Estimated by a model fitted to DFT

With ML-predicted HSE06, we obtain for the Hf_i-Mn_i pair in monoclinic HfO2 (remark: shallow levels aren't counted) a transition level above valence band (-2/-3) of 5.65 eV.